Ba$_{2}$ZrO (space group Cc, #9), (021) facet / an ML model of the study of adsorption in HSE06+D4 (starting from r2SCAN's structures) / adsorption energy of H by HSE06+D4 -0.96 eV
Mn$_{5}$Fe$_{20}$Co$_{5}$Si$_{6}$Ni$_{4}$ (space group C222, #21), (010) facet / ML-r2SCAN / adsorption energy of OH by r2SCAN -0.88 eV
MgFe$_{5}$O$_{8}$ (space group F$\bar{4}$3m, #216), (111) facet / ML-RPBE / adsorption energy of O by RPBE 1.20 eV
Pt$_{8}$Ge (space group I4/mmm, #139), (301) facet / ML-BEEF-vdW, on RPBE's structures / adsorption energy of H by BEEF-vdW -0.37 eV
Rb4CaPu3O8 (space group R-3m), (20-25) surface / ML-RPBE / adsorption energy of C by RPBE 3.98 eV
In$_{3}$Co$_{2}$Ge$_{3}$ (space group Cmcm, #63), (010) facet / an ML model of the study of adsorption in HSE06+D4 (starting from r2SCAN's structures) / adsorption energy of O by HSE06+D4 0.68 eV
HfN (space group Cmcm), (112) surface / an ML model of the study of adsorption in HSE06 (starting from r2SCAN+rVV10's structures) / adsorption energy of CO by HSE06 -2.09 eV
K$_{2}$EuAl$_{4}$C$_{4}$ (space group I4/mmm, #139), (001) facet / ML-BEEF-vdW, on RPBE's structures / adsorption energy of O by BEEF-vdW -0.64 eV
BaAl$_{2}$Se$_{4}$ (space group Cccm, #66), (011) facet / an ML model of the study of adsorption in HSE06+D4 (starting from r2SCAN's structures) / adsorption energy of O by HSE06+D4 1.20 eV
Be2Cr13Mo2Ir2Rh10 (space group P4/mbm), (221) surface / ML-BEEF-vdW, on RPBE's structures / adsorption energy of CO by BEEF-vdW -2.04 eV
CaMg$_{7}$Zn$_{5}$ (space group Imm2, #44), (100) facet / ML-r2SCAN / adsorption energy of CO by r2SCAN -0.89 eV
AgAl$_{2}$AsS$_{2}$ (space group I$\bar{4}$m2, #119), (001) facet / ML-RPBE / adsorption energy of H by RPBE 1.53 eV